Estimated by a model fitted to DFT

WC-type TaN, vacancy-mediated K_N (V_N partner) by ML-estimated r2SCAN -> energy barrier for diffusion (excluding formation) 4.23 eV